Task: estimate the ML-r2SCAN+U result for Sr₂LaInMo₂O₈ [Pc, No. 7].
Answer: μ_0M_s 0.002 T